Estimates, from a fitted model

Columns: ML-estimated lattice parameter a [Angstrom]; ML-estimated thermal conductivity κ [W/(m K)]; ML-estimated formation enthalpy [eV/atom]
KV0.7Nb0.3O3 (No. 221), 5.869 2.4 -2.56
Cs2AgAuF6 (I4/mmm), 6.85 0.9 -1.94
Sb6SeO12 (No. 148), 10.10 2.2 -1.45
Ta2.97Sb1.03 (No. 223), 5.306 9 -0.23
TiAl2.25Si0.75 (No. 139), 4.486 32 -0.46
ScGaSn (No. 194), 4.343 22 -0.57
Sn0.3Fe0.7C0.74O0.14 (No. 225), 5.719 7.0 0.02
RbKPtC2 (No. 164), 5.167 2.6 -0.14